Approximate values: calculated results with some random noise added.

Going by approximate dielectric-dependent hybrid with spin–orbit coupling, the valence band offset (Ba0.5Sr0.5Hf0.5Ti0.5O3 relative to BaSnO3) for the Ba0.5Sr0.5Hf0.5Ti0.5O3/BaSnO3 heterojunction, (001) orientation, at the in-plane lattice constant of BaSnO3 should be 0.43 eV.
Entry for Al0.3125Ga0.6875As0.375Sb0.625/Al0.1875Ga0.8125As0.125Sb0.875 on AlAs0.625Sb0.375(001): approximate HSE06 with spin–orbit coupling valence band offset (Al0.3125Ga0.6875As0.375Sb0.625 relative to Al0.1875Ga0.8125As0.125Sb0.875) = about -0.29 eV.
The valence band offset (In0.0625Al0.9375As relative to Al0.5625Ga0.4375As) that approximate HSE06 with spin–orbit coupling assigns to the In0.0625Al0.9375As/Al0.5625Ga0.4375As heterojunction, (001) orientation, at the in-plane lattice constant of GaAs is -0.1 eV.
The approximate dielectric-dependent hybrid with spin–orbit coupling value of the valence band offset (Sr0.5Pb0.5SnO3 relative to SrZrO3) for the Sr0.5Pb0.5SnO3/SrZrO3 heterojunction, (001) orientation, at the in-plane lattice constant of SrZrO3 is 0.9 eV.
Approximate HSE06 with spin–orbit coupling valence band offset (GaAs0.125P0.875 relative to GaP) for the GaAs0.125P0.875/GaP heterojunction, (001) orientation, at the in-plane lattice constant of GaP: 0.20 eV.
This section concerns In0.75Ga0.25As0.625P0.375/InP on InP(001), whose valence band offset (In0.75Ga0.25As0.625P0.375 relative to InP) in approximate HSE06 with spin–orbit coupling is 0.36 eV.
